Neural-network predictions for possibly hypothetical materials (not simulated directly):

a-Co₈₂Y₁₀B₈ (at.%)
functional: ML-r2SCAN meta-GGA
remark: a learned potential made the glass
energy of formation ΔEf: 0.03 eV atom⁻¹

amorphous Al88Ba7Sr5 oxynitride with 31% N
functional: ML-r2SCAN+rVV10
remark: a learned potential made the glass
energy of formation ΔEf: -2.60 eV atom⁻¹

melt-quenched amorphous Ge₁₁P₂₇Se₆₂ (at.%)
functional: ML-r2SCAN+rVV10
remark: a learned potential made the glass
energy of formation ΔEf: -0.06 eV atom⁻¹

melt-quenched amorphous ZnO–SnO₂–SiO₂ (48 mol% ZnO, 34 mol% SnO₂, 18 mol% SiO₂)
functional: ML-r2SCAN+rVV10
remark: a learned potential made the glass
energy of formation ΔEf: -1.93 eV atom⁻¹

amorphous Ge35Ga44Te21
functional: ML-r2SCAN+rVV10
remark: a learned potential made the glass
energy of formation ΔEf: 0.00 eV atom⁻¹

a-Cu₉₄Hf₆ (at.%)
functional: ML-r2SCAN meta-GGA
remark: a learned potential made the glass
energy of formation ΔEf: 0.03 eV atom⁻¹

melt-quenched amorphous Ge₁₆Si₂₂Te₃₀Se₃₂ (at.%)
functional: ML-r2SCAN+rVV10
remark: a learned potential made the glass
energy of formation ΔEf: -0.14 eV atom⁻¹

amorphous Al57Nb43 oxide
functional: ML-r2SCAN+rVV10
remark: a learned potential made the glass
energy of formation ΔEf: -3.03 eV atom⁻¹

melt-quenched amorphous In₂₇As₂₆P₂₇Te₂₀ (at.%)
functional: ML-r2SCAN+rVV10
remark: a learned potential made the glass
energy of formation ΔEf: -0.16 eV atom⁻¹

melt-quenched amorphous Si₀.₇₁Al₀.₂₉O₁.₂₄N₀.₄₁
functional: ML-r2SCAN+rVV10
remark: a learned potential made the glass
energy of formation ΔEf: -2.47 eV atom⁻¹

melt-quenched amorphous Ge₄₉Te₁₁Se₂₈S₁₂ (at.%)
functional: ML-r2SCAN+rVV10
remark: a learned potential made the glass
energy of formation ΔEf: -0.09 eV atom⁻¹

melt-quenched amorphous Ge₁₂Sb₂₈Te₆₀ (at.%)
functional: ML-r2SCAN+rVV10
remark: a learned potential made the glass
energy of formation ΔEf: 0.03 eV atom⁻¹

melt-quenched amorphous As₄₀S₄₀Ga₂₀
functional: ML-r2SCAN+rVV10
remark: a learned potential made the glass
energy of formation ΔEf: -0.28 eV atom⁻¹

a-Ta₄₃Cu₂₄Hf₁₉Ti₁₄ (at.%)
functional: ML-r2SCAN meta-GGA
remark: a learned potential made the glass
energy of formation ΔEf: 0.12 eV atom⁻¹

melt-quenched amorphous Au₁₄P₇₂Se₁₄ (at.%, mass density 1.685 g cm⁻³)
functional: ML-r2SCAN+rVV10
remark: a learned potential made the glass
energy of formation ΔEf: 0.14 eV atom⁻¹

amorphous Hf70Zr19Ta11 oxide
functional: ML-r2SCAN+rVV10
remark: a learned potential made the glass
energy of formation ΔEf: -3.64 eV atom⁻¹

melt-quenched amorphous SiO₂–Y₂O₃ (86.4 mol% SiO₂, 13.6 mol% Y₂O₃)
functional: ML-r2SCAN+rVV10
remark: a learned potential made the glass
energy of formation ΔEf: -3.17 eV atom⁻¹

amorphous Hf76La15Si9 oxide
functional: ML-r2SCAN+rVV10
remark: a learned potential made the glass
energy of formation ΔEf: -3.68 eV atom⁻¹

melt-quenched amorphous Mg₀.₅₇Hf₀.₃₆Sr₀.₀₇O₁.₂₄N₀.₀₈
functional: ML-r2SCAN+rVV10
remark: a learned potential made the glass
energy of formation ΔEf: -3.16 eV atom⁻¹

amorphous Lu47Ta44Al9 oxide
functional: ML-r2SCAN+rVV10
remark: a learned potential made the glass
energy of formation ΔEf: -3.41 eV atom⁻¹

amorphous Al83B14Ge3 oxynitride with 30% N
functional: ML-r2SCAN+rVV10
remark: a learned potential made the glass
energy of formation ΔEf: -2.48 eV atom⁻¹

melt-quenched amorphous SiO₂–B₂O₃–GeO₂ (78.9 mol% SiO₂, 8.1 mol% B₂O₃, 13 mol% GeO₂)
functional: ML-r2SCAN+rVV10
remark: a learned potential made the glass
energy of formation ΔEf: -2.75 eV atom⁻¹

amorphous Fe81N14Ni5
functional: ML-r2SCAN meta-GGA
remark: a learned potential made the glass
energy of formation ΔEf: 0.06 eV atom⁻¹

melt-quenched amorphous SnO₂–P₂O₅–ZrO₂–SiO₂ (50 mol% SnO₂, 16.3 mol% P₂O₅, 19.8 mol% ZrO₂, 14 mol% SiO₂)
functional: ML-r2SCAN+rVV10
remark: a learned potential made the glass
energy of formation ΔEf: -2.37 eV atom⁻¹